Estimates from a network trained on simulations.

Formula & Symmetry & Theory & Result \\
\hline
Ru2NbCa & P4/mmm, No. 123 & ML-r2SCAN meta-GGA & AU 0.7 \\
GaAg5Sr6 & I4/mmm, No. 139 & ML-r2SCAN meta-GGA & ε″ (interband, 0.5 eV) 74 \\
Ir2LaP2 & P4/nmm, No. 129 & ML-r2SCAN meta-GGA & longitudinal wave speed cL 5.2 km/s \\
RhPt2Co5Cr2 & Cmcm, No. 63 & ML-r2SCAN meta-GGA & cohesive energy with SOC 4.6 eV atom⁻¹ \\
Ba2AlSn3 & Fmmm & ML-r2SCAN meta-GGA & volume-normalized absorption cross section of a small nanosphere in water (700–1350 nm) 7.9 μm²/μm³ \\
Y12SnPo4S28 & P1 & ML-r²SCAN shifted to the HSE06 gap & absorption coefficient at 589 nm from direct transitions 0 per μm \\
Ni3Co4Al4Mg16 & P-31m, No. 162 & ML-r2SCAN meta-GGA & ρλ along the most favorable axis 23 ×10⁻¹⁶ Ω m² \\
WErO4 & I4_122, No. 98 & ML-HSE06 hybrid DFT & normal-incidence reflectivity from ε∞ 0.13 \\
BaAu2F8 & P4/mcc & ML-r2SCAN meta-GGA & κ_min 0.44 W/mK \\
Mn3Pd2Zr3 & P-62m, No. 189 & ML-r2SCAN meta-GGA & LSPR quality factor −ε′/ε″ (λ = 633 nm) 0.2 \\
ScWO3 & C2/m & ML-HSE06 hybrid DFT & predicted Eg (direct) 1.9 eV \\
VBaF4 & Cmcm, No. 63 & ML-r²SCAN+U shifted to the HSE06 gap & refractive index at a wavelength of 589 nm 1.6 \\